Machine-learning estimates, not calculations

Crystal, Method, Remark, Ideal work of separation [J/m2]
ThP(100) deposited on PdCoO2(01-12), ML-estimated r2SCAN+rVV10, -, 2.43
BAs(111)B deposited on BaZnOS(110), ML-estimated r2SCAN+rVV10, -, 2.12
Cc Cu2SiS3(010) on Pnma SnSe(100), ML-estimated r2SCAN+rVV10, -, 0.28
RbSmS2(0001) deposited on GaSb(111)A, ML-estimated r2SCAN+rVV10, -, 0.3
CrB(111) deposited on RbSmSe2(10-14), ML-estimated r2SCAN+rVV10, this method failed a lab check: work of separation, 1.01
Nb3Al2C(110) deposited on Rh2S3(001), ML-estimated r2SCAN+rVV10, this method failed a lab check: work of separation, 3.38
TaB(010) deposited on CuS(0001), ML-estimated r2SCAN+rVV10, -, 4.01
InSiTe3(0001) deposited on HfGeO4(112), ML-estimated r2SCAN+rVV10, -, 0.37